Estimates, from a fitted model

The ML-estimated formation enthalpy of U3Na13CaAsO19 is -2.50 eV/atom at ambient temperature.